Surrogate-model predictions

formula  method  remark  result
orthorhombic Ca2Si (100) deposited on cubic TiPtSn (110)  ML-r2SCAN+rVV10  -  work of separation per unit area 1.6 J/m2
tetragonal ZnGeP2 (110) deposited on orthorhombic CsS (101)  ML-r2SCAN+rVV10  -  work of separation per unit area 0.5 J/m2
anti-ThCr2Si2-type Gd2BiO2 (001) deposited on cubic LaRh2 (100)  ML-r2SCAN+rVV10  -  work of separation per unit area 2.8 J/m2
Pm-3m FeNi3(110) on Pna21 MgSiN2(010)  ML-r2SCAN+rVV10  this method failed a lab check: work of separation  work of separation per unit area 2.2 J/m2
F-43m SiC(111)A on P63/mmc Zr2N2S(0001)  ML-r2SCAN+rVV10  -  work of separation per unit area 4.1 J/m2
orthorhombic W2C (111) deposited on β-BaCu4S3 (021)  ML-r2SCAN+rVV10  this method failed a lab check: work of separation  work of separation per unit area 2.6 J/m2
cubic Laves phase NdPt2 (110) deposited on rock-salt KH (110)  ML-r2SCAN+rVV10  this method failed a lab check: work of separation  work of separation per unit area 1.3 J/m2
Immm Ti3B4(001) on I41/amd LuPO4(100)  ML-r2SCAN+rVV10  this method failed a lab check: work of separation  work of separation per unit area 1.2 J/m2
trigonal MgO2H2 (0001) deposited on TiO2 (101) (P42/mnm)  ML-r2SCAN+rVV10  -  work of separation per unit area 0.4 J/m2
antiperovskite Ti3InN (100) deposited on monoclinic CuAl (001)  ML-r2SCAN+rVV10  -  work of separation per unit area 2.9 J/m2
C2/m Ti8Se3(20-1) on P63/mmc PtSn(10-10)  ML-r2SCAN+rVV10  -  work of separation per unit area 3.4 J/m2
La (111)–diamond-structured C (001) interface  ML-r2SCAN+rVV10  this method failed its lab check  interface separation energy 3.2 J/m2
hexagonal Pt2B (10-10) deposited on rhombohedral La2GeI2 (0001)  ML-r2SCAN+rVV10  this method failed a lab check: work of separation  work of separation per unit area 0.4 J/m2